Estimates, from a fitted model

For each compound: ML-estimated fundamental gap [eV]; ML-estimated melting point [kelvins]
Sm6Ga2MoO8 | 1.05 2000
EuLuCuBi4Te8 | 0.44 1100
HfGa2Se5 | 1.58 1300
CuIn0.63Al0.37S2 (I-42d, tetragonal) | 2.02 1400
Li0.6Zn0.5Ge1.5Ga0.4N3 | 3.39 1700
HoMg2H7 | 3.29 1100
K3GeAsSe5 | 1.90 830
Cd5GaAlSe8 | 2.12 1300
Na0.4Li0.6VO3 | 2.95 870
Cs3Ga3As7Se20 | 1.83 800
RbMgVO4 | 3.62 1400
Pb0.8Sr0.2S | 1.19 1400
YAgPtS4 | 1.31 1400
CoFe0.93Mn0.07O2 | 2.49 1700
BaAg2Se4Si | 1.79 1200
GaSe0.8Te0.2 | 1.86 1200
Fe2Te3O12 | 2.30 1300
Ga(BrO3)3 | 4.85 560
Li0.56Mg0.44Ge1.8Ga0.2N3 | 3.79 1700
EuTaO4 | 4.40 2200
Ba0.999Yb0.001ICl | 5.94 1100
Na2Ca4B4O11 | 6.21 1600
BaPr2S4 | 2.72 2000
La0.7Sr1.3MnO4 | 1.48 2000
Ba0.02Sr0.98Br2O6 | 5.27 780
Rb0.14Cs0.86PbI3 | 1.85 740
Gd9Ni2W3Cl9O20 | 3.23 1600
Sn0.75Ge0.25PbS3 | 1.72 990
Mg2SiS3.75Se0.25 | 3.89 1500
BaGeH2O4 | 5.35 1200
Ag2Ce(PO4)2 | 2.33 1200
Gd(GaS2)3 | 2.80 1400